Rough figures, taken from calculations and perturbed at random.

At the approximate DFT (r2SCAN) level, the lowest energy found relative to the nearest pair (charge 0, 2.99 Å apart) for a Mg_B-O_N pair in cubic BN (F-43m, No. 216) is about 1.16 eV.
Approximate DFT (r2SCAN) predicts the lowest energy found relative to the nearest pair (charge -4, 5.68 Å apart) for Be on Al's site next to a vacancy of Al in zinc-blende AlAs (F-43m) (remark: Be_Al–v_Al can rearrange into a lower defect) to be about -0.54 eV.
Here the lowest energy found relative to the nearest pair (charge 0, 4.98 Å apart) for a F_O-Y_Hf pair in baddeleyite-type HfO2 is given by approximate DFT (r2SCAN) as 0.49 eV.
With exchange and correlation described by approximate DFT (r2SCAN), the lowest energy found relative to the nearest pair (charge +1, 3.86 Å apart) for a Cl_O-Y_Al pair in corundum (Al2O3) is 0.1 eV.
According to approximate DFT (r2SCAN), the lowest energy found relative to the nearest pair (charge +1, 3.56 Å apart) for a P_C-Sn_C pair in cubic diamond (C) equals about -2.67 eV.
Applied to B on Ge's site next to Sn on Ge's site in diamond-cubic Ge (Fd-3m), approximate DFT (r2SCAN) gives the lowest energy found relative to the nearest pair (charge -1, 5.68 Å apart) as about 0.0 eV.
Going by approximate DFT (r2SCAN), the lowest energy found relative to the nearest pair (charge 0, 4.27 Å apart) for a N_O-Nb_Zr pair in monoclinic ZrO2 (P21/c, No. 14) should be 0.39 eV.
For a system consisting of Mg on Hf's site next to N on O's site in monoclinic HfO2 (P21/c), the approximate DFT (r2SCAN) lowest energy found relative to the nearest pair (charge -3, 4.24 Å apart) is about -0.39 eV.
